{"formula": "In8Al23BP32", "sg": "P-42m", "xc": "ML-r²SCAN+rVV10", "remark": "without LO-TO splitting", "highest phonon wavenumber at q = 0 (without LO–TO splitting) [cm^-1]": 496}